The (110) facet of V1 Zn3 (space group Pm-3m, no. 221) was studied in ML-DFT-PBEsol, where its surface formation energy equals 2.16 J m⁻².
The (211) facet of As1 Ge1 (space group I4mm, no. 107) was studied in ML-DFT-r2SCAN, where its surface formation energy equals 0.45 J m⁻².
Within ML-DFT-r2SCAN, the (021) facet of Hf1 Rh1 Zn2 (space group Pmmn, no. 59) is found to have a surface formation energy of 1.70 J m⁻².
Within ML-DFT-r2SCAN, the (11-23) facet of Au2 Ca2 Ir3 Mg8 Sn1 (space group R-3m, no. 166) is found to have a surface formation energy of 1.02 J m⁻².
The (10-11) facet of Pb3 Sb8 (space group R-3m, no. 166) was studied in ML-DFT-r2SCAN, where its surface formation energy equals 0.34 J m⁻².
The (0001) facet of Hf3 Li2 N4 (space group P63mc, no. 186) was studied in ML-DFT-r2SCAN, where its surface formation energy equals 0.39 J m⁻².
Within ML-DFT-PBEsol, the (101) facet of Ac1 Ca2 Mo2 O12 Ta4 (space group I4mm, no. 107) is found to have a surface formation energy of 1.50 J m⁻².
The (20-1) surface of Ca3MgZr2Se2S6 (space group C2/m) was studied in ML-r2SCAN+rVV10, where its surface formation energy equals 0.58 J m⁻².
Within ML-r2SCAN+rVV10, the (001) facet of Al1 C2 Th2 (space group I4/mmm, no. 139) is found to have a surface formation energy of 1.55 J m⁻².
Within ML-DFT-r2SCAN, the (001) facet of Ga1 Nb3 (space group Cmcm, no. 63) is found to have a surface formation energy of 2.24 J m⁻².
Within ML-DFT-r2SCAN, the (710) facet of Cu4 Hf1 Li2 Na4 Te7 (space group C2221, no. 20) is found to have a surface formation energy of 0.30 J m⁻².
The (001) facet of Br3 Hg1 In1 (space group Pnma, no. 62) was studied in ML-r2SCAN+rVV10, where its surface formation energy equals 0.19 J m⁻².
The (0001) facet of Ag2 Ta1 (space group P6/mmm, no. 191) was studied in ML-DFT-r2SCAN, where its surface formation energy equals 1.61 J m⁻².
Within ML-DFT-r2SCAN, the (100) facet of CaF2-type NiSi2 is found to have a surface formation energy of 1.61 J m⁻².
Within ML-r2SCAN+rVV10, the (110) facet of Mg3 Se4 Zn1 (space group Pmn21, no. 31) is found to have a surface formation energy of 0.55 J m⁻².
The (0001) facet of Cu2 Li1 Nb1 S4 (space group P31, no. 144) was studied in ML-DFT-r2SCAN, where its surface formation energy equals 0.21 J m⁻².
The (01-18) facet of B1 Hf3 Zr4 (space group R-3m, no. 166) was studied in ML-r2SCAN+rVV10, where its surface formation energy equals 1.94 J m⁻².
The (10-10) surface of Al3BiTe6 (space group P-31c) was studied in ML-r2SCAN+rVV10, where its surface formation energy equals 0.28 J m⁻².
The (100) facet of Al4 C1 Rb1 Se6 Y1 (space group F-43m, no. 216) was studied in ML-r2SCAN+rVV10, where its surface formation energy equals 0.75 J m⁻².
Within ML-DFT-r2SCAN, the (60-1) facet of Cd7 Pt4 Sr3 (space group C2/m, no. 12) is found to have a surface formation energy of 0.80 J m⁻².
Within ML-DFT-r2SCAN, the (01-13) facet of Ag1 Al5 (space group P-3m1, no. 164) is found to have a surface formation energy of 0.88 J m⁻².
Within ML-r2SCAN+rVV10, the (10-1) facet of F8 Te1 Ti1 (space group P21/c, no. 14) is found to have a surface formation energy of 0.23 J m⁻².
Within ML-r2SCAN+rVV10, the (101) facet of Au2 Bi1 Fr3 Na1 Sn3 (space group P21/m, no. 11) is found to have a surface formation energy of 0.31 J m⁻².
The (010) facet of Al6 In6 Ni2 Ru1 (space group Cmmm, no. 65) was studied in ML-DFT-r2SCAN, where its surface formation energy equals 0.58 J m⁻².